| crystal | space group | case | functional | remark | result |
|---|---|---|---|---|---|
| LaMg$_3$Bi$_3$ | R$\bar{3}$ | Bi-site Te | ML-r²SCAN+rVV10 with HSE06 band edges | further charges may be stable | (+/0) defect level above the top of the valence band 0.98 eV |
| (101)-oriented K$_2$GaAlSn$_4$ surface | Cc | from the bulk band edges | ML-r2SCAN | - | valence band maximum below the vacuum level 3.54 eV |
| a-Si$_{18.5}$Al$_{12.4}$Ca$_{6.8}$O$_{62.3}$ | - | - | ML-r²SCAN+rVV10 | a learned potential made the glass | material density 2.62 g/cm3 |
| Y$_2$PdSn | Fm$\bar{3}$m | - | ML-r2SCAN | - | electron-phonon resistivity at 300 K 55 μΩ-cm |
| tetragonal BaEuMo2O8 | P-4m2 | - | ML-HSE06 | - | estimated E$_g$ 1.10 eV |
| Y$_2$MgTe$_4$ | Pnma | - | ML-r²SCAN+rVV10 | - | G 16.6 GPa |
| Tutton salt Rb$_2$Zn(SeO$_4$)$_2$·6H$_2$O | - | - | ML-r2SCAN | - | hole eff. mass 14.3 m₀ |
| La$_2$Tl$_5$Hf$_3$ | Cmmm | - | ML-r2SCAN | - | bulk modulus B 75 GPa |
| a-Ta$_{17.1}$Ti$_{10.7}$Te$_{2.7}$O$_{69.5}$ | - | - | ML-r²SCAN+rVV10 | a learned potential made the glass | ΔE$_{form}$ -2.95 eV atom⁻¹ |
| magnesium monoxide (MgO) | Fm$\bar{3}$m | O-site S, at the chemical potential limit most favorable to the defect | ML-r²SCAN with HSE06 band edges | further charges may be stable | energy of defect formation with the Fermi level at the gap centre 2.93 eV |
| CaRu$_2$Sn$_2$B | P6$_3$/mmc | - | ML-r2SCAN | - | electron-phonon resistivity at 300 K 27.0 μΩ-cm |
| Zr7BeZn2Ag6 | P63mc | - | ML-r2SCAN | - | E$_{form}$ -0.13 eV atom⁻¹ |
| In0.3125Ga0.6875As0.75Sb0.25/In0.3125Ga0.6875As0.9375Sb0.0625 on InAs0.25P0.75(001) | - | - | ML-HSE06 + spin-orbit coupling | this method failed a lab check | ΔE$_v$ (In$_{0.3125}$Ga$_{0.6875}$As$_{0.75}$Sb$_{0.25}$ relative to In$_{0.3125}$Ga$_{0.6875}$As$_{0.9375}$Sb$_{0.0625}$) 0.10 eV |
| La$_4$SiTeS$_2$ | P2/m | - | ML-r²SCAN+rVV10 | - | plasma frequency ω$_p$ 3.19 eV |
| La$_2$HfAg$_2$CF$_8$ | Cmcm | - | ML-HSE06 | - | high-frequency dielectric constant 3.22 |
| Sc$_5$RhAl$_4$ | P4/mmm | - | ML-r2SCAN | - | estimated E$_g$ 0.00 eV |